Approximate values from a learned model for possibly hypothetical materials (not first-principles results):

Crystal & Space group & Functional & Remark & Result \\
\hline
amorphous Bi$_{2}$O$_{3}$-P$_{2}$O$_{5}$-BaO-GeO$_{2}$ (28.8 mol% BaO, 19.2 mol% P$_{2}$O$_{5}$ and 11.2 mol% GeO$_{2}$, balance Bi$_{2}$O$_{3}$) & - & ML-r2SCAN with HSE06's shift & a learned potential made the glass; this method failed a lab check & predicted Tauc band gap 3.8 eV \\
CCu$_{2}$GeNb$_{3}$Si & P6$_{3}$/mmc & ML-hybrid DFT (HSE06) & - & predicted E$_{g}$ 0.0 eV \\